Ba₈Ca₄As₆O₃ [#4] by ML-G0W0 with spin-orbit coupling => predicted band gap 1.98 eV
Nb2MoWO11 [Cm] by ML-r2SCAN => hole effective mass 3.3 mₑ
Ba₄RhTaO₈ [#65], substitutional chlorine impurity at the oxygen site by ML-r²SCAN with HSE06 band edges (remark: further charges may be stable) => (+1/0) CTL above the VBM 2.25 eV
Sr₄AsSb₂ [#174] by ML-r2SCAN => plasma frequency 1.40 eV
Hg2CdS3 [Cmc21], (110) surface, from the bulk band edges by ML-HSE06 => IP 6.20 eV
R-3 MgPSe3(0001) on F-43m TiNiSn(110) by ML-r²SCAN+rVV10 with HSE06 band edges => valence band offset of MgPSe₃ with respect to TiNiSn -1.16 eV
Cu2CdSnTeSe3 [Cm], Mn on Cu's site by ML-HSE06 (remark: further charges may be stable) => (+1/0) CTL above the VBM 0.59 eV
P6₂22 NbGe₂(0001) grown on Pm3̄m MgPd(111) by ML-r²SCAN+rVV10 (remark: this method failed a lab check) => work of separation 2.80 J m⁻²
Rb₂CuAg₂Sb₂F₁₈ [#139] by ML-r2SCAN => electron effective mass 6.6 mₑ
CaV₂O₆ [#15], at 300 K by ML-r2SCAN => lattice thermal conductivity κ_l in the absence of isotopic disorder 1.83 W/m-K
InAs–In₀.₄₃₇₅Al₀.₃₇₅Ga₀.₁₈₇₅As heterointerface on a (001) Hg₀.₃₇₅Zn₀.₆₂₅Se substrate by ML-HSE06+SOC (remark: this method failed a lab check) => valence band offset of InAs with respect to In₀.₄₃₇₅Al₀.₃₇₅Ga₀.₁₈₇₅As 0.37 eV
Y5MoRh2N9 [P-1] by ML-r2SCAN => electron effective mass 1.65 mₑ
FeSiH₁₁C₉N [#146] by ML-HSE06 => predicted band gap 4.76 eV
Li4RhPtCo8Ag6In12 [F-43m], (111) surface by ML-r²SCAN+rVV10 => surface energy per unit area 1.14 J m⁻²
Tm(OH)2Cl [Pnma] by ML-r²SCAN+D4 => average LTC at 300 K excluding isotope scattering, from r2SCAN Boltzmann transport calculations 5.2 W/m-K
Pm3̄m SrZrO₃(100) grown on I4̄2d ZnSnP₂(110) by ML-r²SCAN+rVV10 (remark: this method failed a lab check) => work of separation 0.86 J m⁻²